Properties predicted by machine learning

## GaAl3As4 [P-43m], migration of the Al vacancy, ion charge: 3, path: the easiest
ML-r²SCAN+rVV10 on a learned potential's paths results
activation energy for migration: 1.80 eV

## amorphous 34.2Al2O3–22.2La2O3–14.5Ta2O5–29.1SiO2 (mol%)
ML-r2SCAN meta-GGA results
remark: a learned potential made the glass
estimated band gap (tail states included): 4.19 eV

## ZnS0.125Se0.875/Zn0.4375Cd0.5625S interface, strained to InP (001)
ML-HSE06 with spin–orbit coupling results
remark: this method failed a lab check
CBO (Zn0.4375Cd0.5625S − ZnS0.125Se0.875): -0.31 eV

## amorphous Ga27Si9S64
an ML model of a learned potential results
ρ: 2.74 g/cm3

## Yb3Ge5 contact to InAlAs2 (110)
ML-r2SCAN meta-GGA results
γ_int: 0.14 J m-2

## In2NiGeO6 [Cm]
ML-r²SCAN+U results
bulk modulus B_0: 174 GPa

## amorphous Ge19Sb28Se53
an ML model of a learned potential results
ρ: 4.95 g/cm3

## amorphous 32.8Y2O3–54SiO2–13.1La2O3 (mol%)
ML-HSE06 hybrid DFT results
remark: a learned potential made the glass
estimated band gap (tail states included): 5.56 eV

## ZnNb2Hf [P4/mmm]
ML-r2SCAN meta-GGA results
formation energy per atom: -0.04 eV/atom

## Ga2AsP (100) (P-4m2) [zincblende (110)] on a magnesium (0001) (P63/mmc) substrate
ML-r²SCAN+rVV10 results
remark: this method failed a lab check
work of separation (WoS): 1.16 J m-2

## sodium fluoride (110)/iridium (001) interface
ML-r²SCAN+rVV10 with HSE06 band edges results
Schottky barrier Φ_n: 3.98 eV

## NdBiCs2Se2S2 [Pm]
ML-r²SCAN+rVV10 results
bulk modulus B_0: 35.6 GPa